BiInS3 (space group P21/m), Er on Bi's site, in the growth that favours it most by ML-r2SCAN+rVV10 with HSE06 band edges (remark: further charges may be stable) => defect formation energy E^f for a mid-gap Fermi level 0.18 eV
ZnIn2SnO6 (space group R3), N on O's site by an ML model of the study of a defect (r2SCAN, against HSE06's band edges) (remark: further charges may be stable) => formation energy of the defect with the Fermi level at mid-gap, under growth conditions that favour it 2.96 eV
Cu2UO2(AsO4)2 (space group C2/m), substitutional chlorine on the arsenic site (Cl_{As}), in the growth that favours it most by ML-r2SCAN with HSE06 band edges (remark: further charges may be stable) => defect formation energy E^f for a mid-gap Fermi level 4.62 eV
Ca3NbO5 (space group P21/c), calcium vacancy (V_{Ca}), in the growth that favours it most by ML-r2SCAN with HSE06 band edges (remark: further charges may be stable) => defect formation energy E^f for a mid-gap Fermi level 0.06 eV
Ca5CdS6 (space group C2/m), Sb on S's site, in the growth that favours it most by ML-r2SCAN with HSE06 band edges (remark: further charges may be stable) => defect formation energy E^f for a mid-gap Fermi level 2.45 eV
ScAsO4 (space group I41/amd), substitutional sulfur on the arsenic site (S_{As}), in the growth that favours it most by ML-r2SCAN with HSE06 band edges (remark: further charges may be stable) => defect formation energy E^f for a mid-gap Fermi level 0.01 eV
Cd3ZnSe4 (space group P-43m), substitutional lithium on the zinc site (Li_{Zn}), in the growth that favours it most by ML-r2SCAN+rVV10 with HSE06 band edges (remark: further charges may be stable) => defect formation energy E^f for a mid-gap Fermi level 0.23 eV
Ca2SnRuO6 (space group P21/c), oxygen vacancy (V_{O}), in the growth that favours it most by ML-r2SCAN with HSE06 band edges (remark: further charges may be stable) => defect formation energy E^f for a mid-gap Fermi level 1.96 eV
PbGe3S4 (space group Pm), interstitial Ge, in the growth that favours it most by ML-r2SCAN+rVV10 with HSE06 band edges (remark: further charges may be stable) => defect formation energy E^f for a mid-gap Fermi level 2.02 eV
AlVO4 (space group P3121), interstitial C, in the growth that favours it most by ML-r2SCAN with HSE06 band edges (remark: further charges may be stable) => defect formation energy E^f for a mid-gap Fermi level 4.15 eV
LiAgSiS3 (space group Cc), substitutional bismuth on the sulfur site (Bi_{S}) by an ML model of the study of a defect (r2SCAN+rVV10, against HSE06's band edges, with one trapped carrier's self-interaction removed) (remark: further charges may be stable) => formation energy of the defect with the Fermi level at mid-gap, under growth conditions that favour it 2.32 eV
CaZrV2Si2O15 (space group P-1), substitutional lanthanum on the calcium site (La_{Ca}), in the growth that favours it most by ML-r2SCAN with HSE06 band edges (remark: further charges may be stable) => defect formation energy E^f for a mid-gap Fermi level 0.07 eV
La2ThO5 (space group Pnma), native lanthanum interstitial (La_{i}), in the growth that favours it most by ML-r2SCAN with HSE06 band edges (remark: further charges may be stable) => defect formation energy E^f for a mid-gap Fermi level -0.47 eV
BaAgSF (space group P4/nmm), barium antisite on the silver site (Ba_{Ag}), in the growth that favours it most by ML-r2SCAN with HSE06 band edges (remark: further charges may be stable) => defect formation energy E^f for a mid-gap Fermi level 2.76 eV
Ga4SiO8 (space group C2/m), interstitial H by an ML model of the study of a defect (r2SCAN, against HSE06's band edges) (remark: further charges may be stable) => formation energy of the defect with the Fermi level at mid-gap, under growth conditions that favour it 0.26 eV
MgZnSb2 (space group Pca21), Sb vacancy, in the growth that favours it most by ML-r2SCAN with HSE06 band edges (remark: further charges may be stable) => defect formation energy E^f for a mid-gap Fermi level 1.57 eV